a-HfO₂ with a Ca₃Ru overlayer, with 2 interfacial O atoms per nm² was studied in ML-r2SCAN (remark: a learned potential made the glass; this method failed a lab check), where its effective metal work function equals 3.30 eV.